Estimates, from a fitted model

# ML-estimated bulk modulus [GPa]; ML-estimated modulus of rigidity [GPa]; ML-estimated formation enthalpy [eV/atom]; ML-estimated hardness H [HV]
P2 Pr1 Zn1: 78, 44.4, -1.01, 480
Rb$_{0.83}$Fe$_{1.72}$Se$_{1.75}$S$_{0.25}$: 25.5, 13.5, -0.75, 180
SiC$_{1.017}$B$_{0.0147}$O$_{0.0003}$: 214, 184, -0.34, 2900
potassium metatitanate (K$_{2}$TiO$_{3}$): 53, 23.7, -2.69, 330
molybdenum monoarsenide (MoAs): 178, 106, -0.33, 696
Cu4 S24: 13.1, 8.3, -0.06, 120
Cr2 Na1 Ni1 S6 Sc1: 66, 35.1, -1.17, 400
Gd2 O7 W2: 164, 78, -2.87, 1000
Co1 Ni1 Ti1: 182, 72, -0.37, 900
Bi1 Os3: 212, 83, 0.44, 578
Be2 Sb2 Sr1: 54, 32.0, -0.46, 420
Si1 Sm1 Ti1: 80, 48.9, -0.70, 535
P4 Ru6 Y1: 220, 109, -0.78, 1100
Ag7 F31 Hf6: 56, 16.6, -3.08, 210
FeAs4: 108, 88, -0.18, 629
LuZnO2: 136, 54, -2.85, 701
P2 Te1: 27.2, 19.7, -0.05, 320
Co1 Cr1 Ni2 O5 (Pbam): 171, 68, -1.60, 800
Bi2 I1 Se1: 37.5, 12.1, -0.30, 75
Al2 Sn1 Te4: 22.8, 15.1, -0.52, 160
Mg$_{0.4}$Mn$_{0.6}$Cr$_{2}$O$_{4}$: 198, 73, -2.46, 1200
Al2 Be3 Ge6 O18: 154, 63, -2.46, 1200
Co1 Fe1 Pd1 Re1 (P6$_{3}$/mmc): 234, 105, -0.01, 430
B2 Mg2 Ni1 Rh5 (P4/mbm): 196, 83, -0.48, 900